Surrogate-model predictions

With estimated HSE06, we obtain for La on Si's site next to vanadium (V, which isn't a vacancy) on Si's site in 4H-SiC [P63mc] (remark: shallow levels aren't counted) a (-1/-2) thermodynamic transition level above the valence band edge of 2.68 eV.

Calculations on Sr_Zr-Cuᵢ in HfZrO₄ [Pc] (ordered alloy) with estimated HSE06 (remark: shallow levels aren't counted) yield a (+1/0) thermodynamic transition level above the valence band edge of 1.01 eV.